Estimated by a model fitted to DFT

cubic barium zirconate (100) on top of half-Heusler ZrCoBi(110) by surrogate r2SCAN+rVV10 -> interfacial work of separation 1.75 J/m2
orthorhombic SrSn(001) on top of face-centered cubic platinum(111) by surrogate r2SCAN+rVV10 -> interfacial work of separation 2.7 J/m2
cubic HfRu(111) on top of trigonal tantalum hemicarbide (0001) by surrogate r2SCAN+rVV10 -> interfacial work of separation 5.01 J/m2
cubic iron(100) on top of tetragonal barium orthoplumbate (110) by surrogate r2SCAN+rVV10 (remark: this method failed a lab check: work of separation) -> interfacial work of separation 2.26 J/m2
orthorhombic Cu3Sn(021) on top of orthorhombic tungsten diphosphide (111) by surrogate r2SCAN+rVV10 -> interfacial work of separation 2.19 J/m2
face-centered cubic gold(100) on top of tetragonal boron phosphate (100) by surrogate r2SCAN+rVV10 (remark: this method failed a lab check: work of separation) -> interfacial work of separation 0.3 J/m2
B2 TmTl(111) on top of hexagonal magnesium(10-10) by surrogate r2SCAN+rVV10 -> interfacial work of separation 1.6 J/m2
cubic dititanium carbide (100) on top of tetragonal lanthanum oxychloride (001) by surrogate r2SCAN+rVV10 (remark: this method failed a lab check: work of separation) -> interfacial work of separation 0.68 J/m2
B35 CoSn(10-10) on top of orthorhombic indium(I) iodide (111) by surrogate r2SCAN+rVV10 (remark: this method failed a lab check: work of separation) -> interfacial work of separation 1.15 J/m2
calcium(111) bonded to zirconia(111) (baddeleyite structure) by surrogate r2SCAN+rVV10 (remark: this method failed a lab check: a work of adhesion's change between two substrates) -> interfacial work of separation 1.44 J/m2
cubic lutetium monosulfide (100) on top of α-B6O(01-12) by surrogate r2SCAN+rVV10 (remark: this method failed a lab check: work of separation) -> interfacial work of separation 2.82 J/m2
Pmmn Cu3Al(100) on P42/n Ag4SiO4(110) by surrogate r2SCAN+rVV10 (remark: this method failed a lab check: work of separation) -> interfacial work of separation 2.46 J/m2